Properties predicted by machine learning for materials that may not exist (not calculations)

[ML-r2SCAN+U] cobalt(III) chloride (I4_1/a): predicted bandgap energy = 1.06 eV
[an ML model of a learned potential] amorphous Sb12Te15Se62S11: density = 4.58 g/cm^3
[ML-r2SCAN+rVV10] I-42d AgInS2(101) deposited on I-42m NiSi3P4(100) (remark: this method failed a lab check): W_sep = 0.94 J m-2
[ML-r2SCAN+U] potassium titanium oxide K2Ti3O7 (P2_1/m): bulk elastic modulus = 86 GPa
[ML-r²SCAN] Sr10Sc4Zn6Cu15Hg5O40 (P2_1): elastic shear modulus = 45.1 GPa
[ML-r²SCAN] H-terminated diamond(111) contacted by TiSi: interfacial energy γ = 0.96 J m-2
[ML-r²SCAN] Ca2ZnSi2O7 (P-42_1m), T = 300 K: isotopically pure lattice thermal conductivity = 1.62 W/m·K
[ML-r2SCAN+rVV10 with HSE06 band edges] Fd-3m HfMo2(100) on P63/mmc Sc2O2S(0001) (remark: this method failed a lab check): electron injection barrier = 0.70 eV
[ML-r²SCAN] rubidium zirconium oxide Rb2ZrO4 (C2/m): electronic contribution to the dielectric constant = 2.81
[ML-r²SCAN] gamma-lithium phosphate: CBM effective mass = 0.60 mₑ
[ML-r2SCAN+rVV10] C16H20CaO12P2 (P-1): CBM effective mass = 6.4 mₑ
[ML-r²SCAN] sodium copper phosphide Na3Cu3P2 (R-3m): elastic shear modulus = 22.0 GPa